Surrogate-model predictions

According to ML-predicted HSE06, a pair made of substitutional Re on the Zn site and substitutional Be on the Zn site (ReZn–BeZn) in wurtzite zinc monoxide [P63mc] has a pair binding energy (positive = bound) for EF at the CBM of 0.09 eV. According to surrogate HSE06, a pair made of substitutional Zr on the Ga site and substitutional Fe on the Ga site (ZrGa–FeGa) in wurtzite gallium mononitride [P63mc] has a pair binding energy (positive = bound) for Fe_Ga^× + Zr_Ga^• ⇌ (Fe_Ga–Zr_Ga)^• of 0.09 eV. At the ML-predicted HSE06 level, a pair made of Li in an interstitial position and a N vacancy (Li_i–V_N) in β-trisilicon tetranitride shows a pair binding energy (positive = bound) for V_N′ + Li_i^• ⇌ (V_N–Li_i)^× of 2.04 eV. According to ML-predicted HSE06, Al on Zr's site next to interstitial Co in monoclinic ZrO2 [P21/c] has a pair binding energy (positive = bound) for Al_Zr′ + Co_i^••• ⇌ (Al_Zr–Co_i)^•• of 1.68 eV.